Crystal, Symmetry, Method, σ_abs/V for a small spherical nanoparticle in water at λ = 400–700 nm [μm²/μm³]
Mg3Cu4Zn2, "C2/m, #12", ML-r2SCAN, 16.5
Hf5NbSn2, "P-4m2, #115", ML-r2SCAN, 15.2
CaLa3Ga2Ni4, "Cm, #8", ML-r2SCAN, 16.1
Y3Co2Ni, P4/mmm, ML-r2SCAN, 16.3
In5Nb6Pd, Cmmm, ML-r2SCAN, 12.9
Sc2GeAl3, "Pmm2, #25", ML-r2SCAN, 12.3
PtFGe, "P4/nmm, #129", ML-r2SCAN, 18.0
Ba2PdCu3Bi4, "P-4m2, #115", ML-r2SCAN+rVV10, 16.7